At the ML-r²SCAN with HSE06 band edges level, the Nᵢ defect in Sn₂Mg(CN₂) (R3̄m) (in the growth regime where the defect forms most readily) (remark: further charges may be stable) shows a midgap formation energy of 3.76 eV.

According to ML-r²SCAN with HSE06 band edges, the Li(Mg) defect in MgGa₂SiN₄ (I4̄2m) (in the growth regime where the defect forms most readily) (remark: further charges may be stable) has a midgap formation energy of 1.03 eV.

According to ML-r²SCAN with HSE06 band edges, the As(O) defect in BaNiO₃ (P6₃/mmc) (in the growth regime where the defect forms most readily) (remark: further charges may be stable) has a midgap formation energy of 5.03 eV.

According to an ML model of the study of a defect (r²SCAN, against HSE06's band edges), the Liᵢ defect in Ag₂BaSnSe₃S (Cm) (remark: further charges may be stable) has a ΔHf of the defect at EF = E_VBM + Eg/2 in its most favorable growth limit of 1.05 eV.

According to ML-r²SCAN with HSE06 band edges, the Hᵢ defect in fischesserite Ag₃AuSe₂ (in the growth regime where the defect forms most readily) (remark: further charges may be stable) has a midgap formation energy of 1.38 eV.

According to ML-r²SCAN with HSE06 band edges, the Yᵢ defect in GdYO₂Te (I4mm) (in the growth regime where the defect forms most readily) (remark: further charges may be stable) has a midgap formation energy of 4.34 eV.

At the ML-r²SCAN with HSE06 band edges level, As vacancy in YAs2 (Cc) (in the growth that favours it most) (remark: further charges may be stable) shows a midgap formation energy of 1.36 eV.

According to an ML model of the study of a defect (r²SCAN+rVV10, against HSE06's band edges), interstitial H in Ag3VTe4 (P-43m) (remark: further charges may be stable) has a ΔHf of the defect at EF = E_VBM + Eg/2 in its most favorable growth limit of 1.47 eV.

According to ML-r²SCAN with HSE06 band edges, the Mg(Al) defect in ordered Ga₁.₇₅Al₀.₂₅O₃ (P1̄) (in the growth regime where the defect forms most readily) (remark: further charges may be stable) has a midgap formation energy of 1.04 eV.

At the ML-r²SCAN with HSE06 band edges level, the Hᵢ defect in Sr₂ZnO₃ (C2/c) (in the growth regime where the defect forms most readily) (remark: further charges may be stable) shows a midgap formation energy of 0.73 eV.

At the ML-r²SCAN with HSE06 band edges level, the Sn(Sb) defect in half-Heusler NbFeSb (in the growth regime where the defect forms most readily) (remark: further charges may be stable) shows a midgap formation energy of 0.38 eV.

According to ML-r²SCAN+rVV10 with HSE06 band edges, Be on Al's site in CdAlAsSe (R3m) (in the growth that favours it most) (remark: further charges may be stable) has a midgap formation energy of 0.76 eV.

At the ML model of the study of a defect (r²SCAN, against HSE06's band edges) level, the Hᵢ defect in Y₂Si₂O₇ (C2/m) (remark: further charges may be stable) shows a ΔHf of the defect at EF = E_VBM + Eg/2 in its most favorable growth limit of 1.21 eV.

At the ML-r²SCAN with HSE06 band edges level, the O(P) defect in ZnSiAsP (I2₁2₁2₁) (in the growth regime where the defect forms most readily) (remark: further charges may be stable) shows a midgap formation energy of 2.21 eV.

At the ML-r²SCAN with HSE06 band edges level, interstitial Ba in BaB2O4 (Fd-3m) (in the growth that favours it most) (remark: further charges may be stable) shows a midgap formation energy of 4.30 eV.

According to ML-r²SCAN with HSE06 band edges, the N(Te) defect in Sc₆TeO₁₂ (R3̄) (in the growth regime where the defect forms most readily) (remark: further charges may be stable) has a midgap formation energy of 6.04 eV.